Surrogate-model predictions

1. strontium hafnate (010) (Pnma) covered by scandium trialuminide (100) (Pm3̄m): estimated r2SCAN+rVV10 (remark: this method failed a lab check: work of separation) work of separation W_sep 1.76 J/m^2
2. W(110) on LiAlO2(100) (γ-LiAlO2 structure): estimated r2SCAN+rVV10 (remark: this method failed a lab check: a work of adhesion's change between two substrates) work of separation W_sep 1.15 J/m^2
3. Mg₂PN₃(100) (Cmc2₁) covered by protactinium(110) (I4/mmm): estimated r2SCAN+rVV10 (remark: this method failed a lab check: work of separation) work of separation W_sep 2.73 J/m^2
4. zinc chloride (100) (Pna2₁) covered by barium triselenide (100) (P4̄2₁m): estimated r2SCAN+rVV10 work of separation W_sep 0.71 J/m^2
5. thulium oxysulfide (0001) (P3̄m1) covered by yttrium iodide (0001) (R3̄): estimated r2SCAN+rVV10 work of separation W_sep 0.27 J/m^2
6. titanium monoselenide (101̄0) (P6₃/mmc) covered by CoPt(101) (P4/mmm): estimated r2SCAN+rVV10 work of separation W_sep 2.45 J/m^2
7. tantalum nitride (101̄0) (P6̄m2) covered by LiPd(101̄0) (P6̄m2): estimated r2SCAN+rVV10 work of separation W_sep 2.16 J/m^2
8. PtSn₂(111) (Fm3̄m) covered by scandium trialuminide (110) (Pm3̄m): estimated r2SCAN+rVV10 work of separation W_sep 1.93 J/m^2
9. IrGe(001) (Pnma) covered by dicobalt silicide (101) (Pnma): estimated r2SCAN+rVV10 work of separation W_sep 3.8 J/m^2
10. dititanium nitride (111) (P4₂/mnm) covered by TmAu(100) (Pm3̄m): estimated r2SCAN+rVV10 work of separation W_sep 3.3 J/m^2
11. Ni₅Ge₃(100) (C2) covered by YPt₂(111) (Fd3̄m): estimated r2SCAN+rVV10 work of separation W_sep 3.5 J/m^2
12. titanium disulfide (0001) (P3̄m1) covered by RbAgO(110) (I4/mmm): estimated r2SCAN+rVV10 work of separation W_sep 0.51 J/m^2
13. palladium diantimonide (111) (Pa3̄) covered by niobium monoboride (111) (Cmcm): estimated r2SCAN+rVV10 work of separation W_sep 2.95 J/m^2
14. SrN₆(011) (Fddd) covered by NdSF(001) (P4/nmm): estimated r2SCAN+rVV10 work of separation W_sep 0.5 J/m^2
15. rhodium(001) in contact with Zr-terminated orthorhombic perovskite-structured calcium zirconate (010): estimated r2SCAN+rVV10 (remark: this method failed a lab check: a work of adhesion's change between two substrates) work of separation W_sep 1.79 J/m^2
16. scandium trialuminide (111) (Pm3̄m) covered by LaPb₃(111) (Pm3̄m): estimated r2SCAN+rVV10 work of separation W_sep 1.6 J/m^2
17. lanthanum niobate (010) (C2/c) covered by molybdenum(110) (Im3̄m): estimated r2SCAN+rVV10 (remark: this method failed a lab check: work of separation) work of separation W_sep 1.35 J/m^2
18. Pnma Ni2Ge(101) on Pm-3m MgPd(111): estimated r2SCAN+rVV10 work of separation W_sep 2.78 J/m^2
19. LiTa₃O₈(010) (C2/c) covered by CoSn(0001) (P6/mmm): estimated r2SCAN+rVV10 (remark: this method failed a lab check: work of separation) work of separation W_sep 1.37 J/m^2
20. Hf₃Te₂(001) (I4/mmm) covered by nickel monosilicide (011) (Pnma): estimated r2SCAN+rVV10 work of separation W_sep 0.68 J/m^2
21. SrHg(111) (Pm3̄m) covered by titanium monoselenide (101̄0) (P6₃/mmc): estimated r2SCAN+rVV10 work of separation W_sep 1.15 J/m^2
22. zirconium disilicide (001) (Cmcm) covered by titanium trialuminide (001) (I4/mmm): estimated r2SCAN+rVV10 work of separation W_sep 3.15 J/m^2
23. PdGa(100) (P2₁3) covered by Pd₇Se₂(001) (P2₁/c): estimated r2SCAN+rVV10 work of separation W_sep 2.6 J/m^2
24. Pm-3m ZrRu(110) on Pmc21 AlGaN2(010) [wurtzite (10-10)]: estimated r2SCAN+rVV10 (remark: this method failed a lab check: work of separation) work of separation W_sep 2.84 J/m^2
25. potassium sulfate (100) (Pnma) covered by bismuth telluride (0001) (R3̄m): estimated r2SCAN+rVV10 work of separation W_sep 0.16 J/m^2
26. calcium(001) in contact with rock salt-structured calcium oxide (110): estimated r2SCAN+rVV10 (remark: this method failed a lab check: a work of adhesion's change between two substrates) work of separation W_sep 1.36 J/m^2
27. terbium arsenide (100) (Fm3̄m) covered by Hf₃Al₃C₅(0001) (P6₃/mmc): estimated r2SCAN+rVV10 work of separation W_sep 1.79 J/m^2
28. barium tungstate (001) (I4₁/a) covered by SrNbO₃(010) (Pnma): estimated r2SCAN+rVV10 (remark: this method failed a lab check: work of separation) work of separation W_sep 1.56 J/m^2
29. Ba₃In₂O₆(001) (I4/mmm) covered by dimolybdenum boride (211) (I4/mcm): estimated r2SCAN+rVV10 (remark: this method failed a lab check: work of separation) work of separation W_sep 1.66 J/m^2
30. copper aluminum ditelluride (110) (I4̄2d) covered by hafnium monosilicide (001) (Pnma): estimated r2SCAN+rVV10 (remark: this method failed a lab check: work of separation) work of separation W_sep 1.24 J/m^2
31. Mo₂GaC(0001) (P6₃/mmc) covered by PdCu₃(110) (Pm3̄m): estimated r2SCAN+rVV10 work of separation W_sep 4.1 J/m^2
32. barium bromide (100) (Pnma) covered by potassium tetrachloropalladate(II) (001) (P4/mmm): estimated r2SCAN+rVV10 work of separation W_sep 0.19 J/m^2